Estimates for ideal, clean interfaces

According to surrogate r2SCAN+rVV10, cubic Mo$_{3}$Ge (100)/cubic ZrRu (110) has an ideal work of separation (W$_{sep}$) of 3.8 J/m². At the surrogate r2SCAN+rVV10 level, tetragonal TaO$_{2}$ (100)/monoclinic ScAl$_{3}$N$_{4}$ (010) [wurtzite (11-20)] (remark: this method failed a lab check: work of separation) shows an ideal work of separation (W$_{sep}$) of 1.8 J/m². According to surrogate r2SCAN+rVV10, Nb(110) on VC(001) (rock salt structure) (remark: this method has passed no lab check, and failed one on pairs that react) has a separation work of 4.2 J/m². At the surrogate r2SCAN+rVV10 level, trigonal PtS$_{2}$ (0001)/orthorhombic GeS (100) shows an ideal work of separation (W$_{sep}$) of 0.4 J/m². According to surrogate r2SCAN+rVV10, trigonal Ta$_{2}$C (10-10)/wolframite-type ZnWO$_{4}$ (010) (remark: this method failed a lab check: work of separation) has an ideal work of separation (W$_{sep}$) of 2.7 J/m². According to surrogate r2SCAN+rVV10, cubic MgPd (100)/B2 NdHg (110) has an ideal work of separation (W$_{sep}$) of 2.6 J/m². According to surrogate r2SCAN+rVV10, fcc Cu (111)/cubic Sc$_{3}$InN (110) has an ideal work of separation (W$_{sep}$) of 2.3 J/m². According to surrogate r2SCAN+rVV10, hexagonal MoC (10-10)/monoclinic LuTaO$_{4}$ (010) (remark: this method failed a lab check: work of separation) has an ideal work of separation (W$_{sep}$) of 0.5 J/m². According to surrogate r2SCAN+rVV10, orthorhombic GdScO$_{3}$ (100)/cubic antiperovskite K$_{3}$OI (100) has an ideal work of separation (W$_{sep}$) of 1.4 J/m². At the surrogate r2SCAN+rVV10 level, the V (110)/Si-ended La$_{2}$SiO$_{5}$ (010) (X1 oxyorthosilicate structure) interface (remark: this method failed a lab check: a work of adhesion's change between two substrates) shows a separation work of 1.6 J/m². At the surrogate r2SCAN+rVV10 level, Fm-3m Pd(110) on Pnma BaBr2(100) (remark: this method failed a lab check: work of separation) shows an ideal work of separation (W$_{sep}$) of 0.8 J/m². At the surrogate r2SCAN+rVV10 level, CuAu-I-type MnPt (001)/tetragonal ZrAl$_{3}$ (101) shows an ideal work of separation (W$_{sep}$) of 3.4 J/m². At the surrogate r2SCAN+rVV10 level, Pnma ZrPtGe(001) on P42/nmc Nb4O5(100) shows an ideal work of separation (W$_{sep}$) of 3.4 J/m². At the surrogate r2SCAN+rVV10 level, hexagonal MoC (11-20)/cubic antiperovskite Sr$_{3}$BiN (110) (remark: this method failed a lab check: work of separation) shows an ideal work of separation (W$_{sep}$) of 1.4 J/m². According to surrogate r2SCAN+rVV10, a copper zinc germanium sulfide (110) (I-42m)/Hf2N2S(01-11) (P-3m1) junction has an ideal work of separation (W$_{sep}$) of 0.6 J/m². At the surrogate r2SCAN+rVV10 level, orthorhombic NbB (001)/CsCl-type VTc (110) shows an ideal work of separation (W$_{sep}$) of 4.8 J/m².